Machine-learning estimates, not calculations

| compound | theory | remark | work of separation [J/m²] |
|---|---|---|---|
| P4/mmm NbIr(101) on Fm-3m Cu(111) | ML-estimated r2SCAN+rVV10 | - | 3.6 |
| Fd-3m SrPd2(110) on Pm-3m TmIn3(110) | ML-estimated r2SCAN+rVV10 | - | 2.6 |
| P63mc Ru7B3(0001) on P63/mmc Ho(0001) | ML-estimated r2SCAN+rVV10 | - | 4.8 |
| face-centered cubic Pd (110)/orthorhombic CoGe$_2$ (111) interface | ML-estimated r2SCAN+rVV10 | - | 3.7 |
| P63/mmc Ta2GaC(0001) on Im-3m V(111) | ML-estimated r2SCAN+rVV10 | - | 4.7 |
| tetragonal Ti$_5$Te$_4$ (100)/cubic SrO (100) interface | ML-estimated r2SCAN+rVV10 | this method failed a lab check: work of separation | 0.3 |
| hexagonal SrPd$_5$ (10$\bar{1}$0)/hexagonal Ti$_2$AlC (0001) interface | ML-estimated r2SCAN+rVV10 | - | 5 |
| P63/mmc Cr2AlC(0001) on P-3m1 MgI2(0001) | ML-estimated r2SCAN+rVV10 | this method failed a lab check: work of separation | 0.2 |
| Pnma PtGe(001) on Pnma NiSi(111) | ML-estimated r2SCAN+rVV10 | - | 2.9 |
| P4/mmm MnIr(110) on P63/mmc Be(0001) | ML-estimated r2SCAN+rVV10 | - | 4.3 |
| hexagonal HfB$_2$ (10$\bar{1}$1)/B1 HoS (100) interface | ML-estimated r2SCAN+rVV10 | - | 1.7 |
| cubic MgAu (100)/tetragonal CoPt (100) interface | ML-estimated r2SCAN+rVV10 | - | 3.6 |
| Cmcm BaPdS2(110) on P63mc AlN(0001)A | ML-estimated r2SCAN+rVV10 | - | 1 |
| layered perovskite Ca$_3$Ti$_2$O$_7$ (100)/rhombohedral LaAlO$_3$ (01$\bar{1}$2) interface | ML-estimated r2SCAN+rVV10 | - | 1.3 |
| tetragonal Nb$_3$Si (100)/A15 W (100) interface | ML-estimated r2SCAN+rVV10 | - | 5.7 |
| P63/mmc Hf2S(0001) on Fm-3m LiH(100) | ML-estimated r2SCAN+rVV10 | this method failed a lab check: work of separation | 1.3 |
| tetragonal VNi$_3$ (001)/trigonal CdAs$_2$O$_6$ (10$\bar{1}$2) interface | ML-estimated r2SCAN+rVV10 | this method failed a lab check: work of separation | 3.4 |
| Fd-3m LaNi2(100) on R-3c MgCO3(10-14) | ML-estimated r2SCAN+rVV10 | this method failed a lab check: work of separation | 0.8 |
| P4/mmm FePd(101) on Cmcm CaSO4(001) | ML-estimated r2SCAN+rVV10 | this method failed a lab check: work of separation | 0.6 |
| tetragonal Mo$_2$B (001)/orthorhombic BaZnOS (010) interface | ML-estimated r2SCAN+rVV10 | this method failed a lab check: work of separation | 1.5 |
| trigonal HfTe$_2$ (0001)/monoclinic HfS$_3$ (001) interface | ML-estimated r2SCAN+rVV10 | this method failed a lab check: work of separation | 0.3 |
| cubic Nb$_3$Sn (110)/pyrochlore Bi$_2$Ir$_2$O$_7$ (110) interface | ML-estimated r2SCAN+rVV10 | - | 5.1 |
| P63/mcm Ti5Si3(10-10) on Pnma TiSi(110) | ML-estimated r2SCAN+rVV10 | - | 4.3 |
| Au(001) on Bi2O3(−101) (bismite structure) | ML-estimated r2SCAN+rVV10 | this method failed a lab check: a work of adhesion's change between two substrates | 0.8 |
| P42/mnm IrO2(110) on Pm-3m MgAg(110) | ML-estimated r2SCAN+rVV10 | - | 3.3 |
| cubic MgAl$_2$O$_4$ (100)/rhombohedral NaYS$_2$ (10$\bar{1}$4) interface | ML-estimated r2SCAN+rVV10 | - | 1.4 |
| C2/m Pt3Si(11-1) on R-3 La4Ti3O12(01-12) | ML-estimated r2SCAN+rVV10 | this method failed a lab check: work of separation | 1.9 |
| stannite-type Ag$_2$ZnSnS$_4$ (103)/orthorhombic Sr$_2$Sn (100) interface | ML-estimated r2SCAN+rVV10 | - | 1.9 |
| P41212 TeO2(100) on P212121 BaGeO3(001) | ML-estimated r2SCAN+rVV10 | - | 0.7 |
| orthorhombic SrSn (010)/rhombohedral RbNdSe$_2$ (10$\bar{1}$1) interface | ML-estimated r2SCAN+rVV10 | this method failed a lab check: work of separation | 0.4 |
| I4/mcm CoSn2(101) on I-42d CuGaS2(110) | ML-estimated r2SCAN+rVV10 | this method failed a lab check: work of separation | 0.9 |
| Cmcm ScGe(010) on P21/c Pd7Se2(001) | ML-estimated r2SCAN+rVV10 | - | 3.1 |